Calculated results with some random noise added

We ran approximate HSE on Ba on Hf's site next to C on O's site in monoclinic HfO2 in P21/c (remark: the host may rearrange around Ba_Hf–C_O(+6); Ba_Hf–C_O(+6) may not be converged; the host may rearrange around Ba_Hf–C_O(+4); Ba_Hf–C_O(+4) may not be converged) and found that its transition level above valence band (+6/+4) is 0.17 eV. We ran approximate HSE on a gallium–hydrogen defect pair (Ga<sub>Al</sub>–H<sub>i</sub>) in theta-Al<sub>2</sub>O<sub>3</sub> and found that its binding energy (positive if they attract) (between neutral defects) is -0.39 eV. We ran approximate HSE on a boron–copper defect pair (B<sub>Si</sub>–Cu<sub>i</sub>) in quartz (SiO<sub>2</sub>) in P3<sub>2</sub>21, No. 154 and found that its binding energy (positive if they attract) (B_Si(-1) + Cu_i(+1) → B_Si–Cu_i(0)) is 1.62 eV. When a vacancy of C next to interstitial H in 3C-SiC in F-43m is calculated with approximate HSE, the binding energy (positive if they attract) (Fermi level at the conduction band's bottom) is 1.49 eV. When a manganese–vacancy defect pair (MnGa–VGa) in GaN is calculated with approximate HSE, the binding energy (positive if they attract) (Mn_Ga(0) + v_Ga(0) → Mn_Ga–v_Ga(0)) is 1.11 eV. When an oxygen–silicon defect pair (ON–SiAl) in AlN is calculated with approximate HSE, the binding energy (positive if they attract) (O_N(-1) + Si_Al(+1) + e⁻ → O_N–Si_Al(-1)) is 1.69 eV. We ran approximate HSE on a magnesium–hydrogen defect pair (Mg<sub>Ga</sub>–H<sub>i</sub>) in beta-Ga<sub>2</sub>O<sub>3</sub> and found that its binding energy (positive if they attract) (Fermi level at mid-gap) is 0.41 eV. We ran approximate HSE on a tin–zinc defect pair (SnIn–ZnIn) in bixbyite In<sub>2</sub>O<sub>3</sub> and found that its binding energy (positive if they attract) (Fermi level at mid-gap) is 0.41 eV. When a magnesium–sodium defect pair (MgTi–NaSr) in tetragonal SrTiO<sub>3</sub> is calculated with approximate HSE (remark: sensitive to the host's soft mode; the perfect host can distort, which the reference lacks; the host may rearrange around Mg_Ti–Na_Sr(-1)), the transition level below conduction band (-1/-3) is 3.17 eV. We ran approximate HSE on Sr on La's site next to Y on La's site in hexagonal La2O3 in P-3m1 (remark: the host may rearrange around Sr_La–Y_La(+1); the host may rearrange around Sr_La(+1)) and found that its binding energy (positive if they attract) (Fermi level at the host's own trapped hole's level) is 0.31 eV. We ran approximate HSE on a nitrogen–nitrogen defect pair (NO–NO) in HfSiO<sub>4</sub> in I4<sub>1</sub>/amd, No. 141 (remark: the host may rearrange around N_O–N_O(+3)) and found that its transition level above valence band (+3/+2) is 1.5 eV. When Sn on C's site next to interstitial H in C in Fd-3m is calculated with approximate HSE, the binding energy (positive if they attract) (Sn_C(0) + H_i(+1) → Sn_C–H_i(+1)) is 0.93 eV.